# Learned estimates of DFT results for known or invented materials

Task: estimate the ML-r²SCAN result for AsN<sub>50</sub>Ta<sub>29</sub> [Amm2].
Answer: predicted band gap 1.36 eV

Q: What does ML-r2SCAN with HSE06's shift give for amorphous Ba42B38Ge11Si9 oxynitride with 22% N (remark: a learned potential made the glass; this method failed a lab check)?
A: The predicted Tauc gap is 4.45 eV.

Task: estimate the ML-r2SCAN+D4 result for Bi<sub>2</sub>Ge<sub>4</sub>Se<sub>7</sub> [R-3m].
Answer: shear modulus 22.5 GPa

Task: estimate the ML-r²SCAN result for Ge<sub>6</sub>K<sub>2</sub>O<sub>13</sub> [C2/m].
Answer: shear modulus 42.4 GPa

Task: estimate the ML-r²SCAN result for monoclinic Rb2CeUTe4 [P2/m] (for T = 300 K).
Answer: isotopically pure lattice thermal conductivity 2.12 W/(m K)

Task: estimate the ML-HSE06 result for a-Si<sub>24.3</sub>Ta<sub>8.6</sub>Ti<sub>2.9</sub>O<sub>41.1</sub>N<sub>23.1</sub> (remark: a learned potential made the glass).
Answer: predicted gap with tail states 3.15 eV

Task: estimate the ML-r2SCAN with HSE06 band edges result for La<sub>Hg</sub> in HgBeSe<sub>2</sub> (mercury beryllium selenide) [I-42d] (in the growth that favours it most) (remark: further charges may be stable).
Answer: formation energy with Fermi level in mid gap 1.51 eV

Task: estimate the ML-r2SCAN+U result for Li<sub>2</sub>Mn<sub>6</sub>Cd<sub>5</sub>O<sub>16</sub> (lithium manganese cadmium oxide) [P-1].
Answer: bulk modulus 134 GPa